# Predictions of a model fitted to DFT for possibly hypothetical materials

InAs/CdS1−xSex (x = 0.5), pseudomorphic on InP(001) | ML-HSE06 + spin-orbit coupling (remark: this method failed a lab check) | CBO (CdS0.5Se0.5 − InAs) 0.20 eV
RbHgSbSe3 (No. 36), (130) face | ML-r2SCAN | VBM depth below vacuum 4.67 eV